Machine-learning estimates, not calculations

We ran surrogate DFT-HSE06 on the Te-O pair (TeSi–OC) in 4H-silicon carbide and found that its binding energy (positive if they attract) (O_C(0) + Te_Si(0) → O_C–Te_Si(0)) is 2.26 eV.

When Sr on Al's site next to interstitial H in theta-Al2O3 in C2/m is calculated with estimated DFT-HSE06, the binding energy (positive if they attract) (Fermi level at mid-gap) is 1.1 eV.

We ran ML-estimated DFT-HSE06 on the N-In pair (NSi–InGe) in zinc-blende GeSi (compositionally ordered alloy) and found that its binding energy (positive if they attract) (In_Ge(-1) + N_Si(0) → In_Ge–N_Si(-1)) is 0.78 eV.

When the N-Sn pair (N_i–Sn_Ge) in germanium is calculated with estimated DFT-HSE06 (remark: shallow levels aren't counted), the transition level above valence band (+1/0) is 0.29 eV.